{"compound": "monoclinic AgF7W", "space_group": "P21/c, No. 14", "method": "ML-r²SCAN+rVV10 shifted to the HSE06 gap", "estimated optical absorption onset relative to E_g [eV]": 0.052}
{"compound": "monoclinic Co2Cu3O9Te", "space_group": "C2/m, No. 12", "method": "ML-r²SCAN+U shifted to the HSE06 gap", "estimated optical absorption onset relative to E_g [eV]": 0.116}
{"compound": "Si28H10F10", "space_group": "Cm", "method": "ML-r²SCAN+rVV10 shifted to the HSE06 gap", "estimated optical absorption onset relative to E_g [eV]": 0.258}
{"compound": "rhombohedral Br6Li2Mn", "space_group": "R-3, No. 148", "method": "ML-r²SCAN+rVV10 shifted to the HSE06 gap", "estimated optical absorption onset relative to E_g [eV]": 0.192}
{"compound": "cubic Ba2CNiO6", "space_group": "Fm-3m, No. 225", "method": "ML-r²SCAN+U shifted to the HSE06 gap", "estimated optical absorption onset relative to E_g [eV]": 0.181}
{"compound": "hexagonal Cu3O19Ta7", "space_group": "P63/mcm, No. 193", "method": "ML-r²SCAN+U shifted to the HSE06 gap", "estimated optical absorption onset relative to E_g [eV]": 0.311}
{"compound": "trigonal Cl12Mo2W", "space_group": "P-31m, No. 162", "method": "ML-r²SCAN+U+rVV10 shifted to the HSE06 gap", "estimated optical absorption onset relative to E_g [eV]": 0.115}
{"compound": "monoclinic F11FeGe2Na", "space_group": "C2/m, No. 12", "method": "ML-r²SCAN+U shifted to the HSE06 gap", "estimated optical absorption onset relative to E_g [eV]": 2.416}
{"compound": "triclinic F8Ge2Mn", "space_group": "P-1, No. 2", "method": "ML-r²SCAN+rVV10 shifted to the HSE06 gap", "estimated optical absorption onset relative to E_g [eV]": 0.196}
{"compound": "monoclinic O9P2Pd2", "space_group": "Cc, No. 9", "method": "ML-r²SCAN+rVV10 shifted to the HSE06 gap", "estimated optical absorption onset relative to E_g [eV]": 0.119}
{"compound": "PbC4N2Zn4Cl2", "space_group": "Imma", "method": "ML-r²SCAN+rVV10 shifted to the HSE06 gap", "estimated optical absorption onset relative to E_g [eV]": 0.484}
{"compound": "Ba3GeCl8", "space_group": "R-3m", "method": "ML-r²SCAN+rVV10 shifted to the HSE06 gap", "estimated optical absorption onset relative to E_g [eV]": 0.265}